Task: estimate the ML-DFT-r2SCAN result for the Nb₂TaC₂ (11-1) surface (C2/c, no. 15).
Answer: surface energy 2.59 J/m²

Q: What does ML-DFT-r2SCAN give for UPd2Al3 (P6/mmm)?
A: The resistivity at 300 K is 25.8 μΩ cm.

Q: What does ML-DFT-r2SCAN give for the (101) surface plane of lithium rhodate(IV) (Li₂RhO₃) (C2/m, no. 12)?
A: The surface energy is 1.11 J/m².

Q: What does ML-DFT-r2SCAN give for AuGa₂ on GaAs(100)?
A: The interface energy is 0.77 J/m².

Q: What does an ML model of a dielectric-dependent hybrid + SOC give for a SrₓPb₁₋ₓSnO₃ (x = 0.5)/KTaO₃ heterostructure, coherently strained to (001)-oriented K₀.₅Na₀.₅TaO₃ (remark: this method failed a lab check)?
A: The hole barrier from the first layer into the second is 0.74 eV.

Q: What does ML-HSE06 + SOC give for a Si₁₋ₓGeₓ (x = 0.84375)/Si₁₋ₓGeₓ (x = 0.21875) heterostructure, coherently strained to (001)-oriented Si₀.₁₅₆₂₅Ge₀.₈₄₃₇₅ (remark: this method failed a lab check)?
A: The electron barrier from the first layer into the second is -0.61 eV.

Q: What does an ML model of a learned potential give for amorphous Ga6Sb3Se91?
A: The density is 4.24 g/cm³.

Q: What does ML-DFT-r2SCAN give for silver dissolved at low concentration in iridium (Ir) (Fm-3m, no. 225)?
A: The heat of solution from its element is 1.61 eV.

Q: What does ML-DFT-r2SCAN give for Hf3Ta3Al2Fe6Sn3C5 (P-3m1)?
A: The predicted band gap is 0.00 eV.

Task: estimate the ML-r²SCAN with HSE06's shift result for amorphous Ge41Ta38Hf21 oxide (remark: a learned potential made the glass; this method failed a lab check).
Answer: predicted Tauc gap 5.03 eV

Q: What does ML-r²SCAN+rVV10 give for cubic Pd₁₆S₇(110)/orthorhombic ScAlN₂(100) [wurtzite (11-20)] (remark: this method failed a lab check)?
A: The work of separation is 2.15 J/m².

Task: estimate the ML-r²SCAN with HSE06 band edges result for a N interstitial in Ti₂NaN₃ (I4/mmm, no. 139) (in the growth that favours it most) (remark: further charges may be stable).
Answer: formation energy with Fermi level in mid gap 3.05 eV